A fitted model's guesses for possibly hypothetical materials:

With ML-r2SCAN meta-GGA, we obtain for tetragonal GaAu₅Ba₈ (space group I4̄) a plasma frequency of 1.6 eV.

Calculations on a graphite contact to single-layer ZrS₃ with ML-r2SCAN+rVV10 with HSE06 band edges (remark: this method failed a lab check) yield a ΦBn of 0.2 eV.

Calculations on a (001) slab of orthorhombic Al₅Fe₆V (space group Immm) with ML-RPBE yield a DFT (RPBE) adsorption energy for O* of -1.0 eV.

With ML-r2SCAN meta-GGA, we obtain for Ru₃Os/a-SiO₂ (remark: a learned potential made the glass) an unrelaxed Wad of 0.9 J m⁻².

Calculations on the interface of AlAsSb (Sb fraction 0.0625) with In₀.₃₇₅Al₀.₁₂₅Ga₀.₅As₀.₅₆₂₅P₀.₄₃₇₅, pseudomorphic on GaAs(001) with ML-HSE06 + spin-orbit coupling (remark: this method failed a lab check) yield a conduction band offset ΔEc (positive if lower in AlAs₀.₉₃₇₅Sb₀.₀₆₂₅) of 0.0 eV.

Calculations on a dilute Cr solute in rhombohedral As (space group R3̄m) with ML-r2SCAN+rVV10 yield a solution energy referenced to the solute's elemental chemical potential of 0.4 eV.

Calculations on TiW(111) (Fd3̄m) [bcc (111)] on a Bi₂O₂Se(101) (I4/mmm) substrate with ML-r2SCAN+rVV10 (remark: this method failed a lab check) yield an ideal work of separation (W_sep) of 3.4 J m⁻².

Calculations on tetragonal Ga₂TeSe₄ (space group I4/m) with ML-r2SCAN+rVV10 and PBEsol+U yield a static dielectric constant of 21.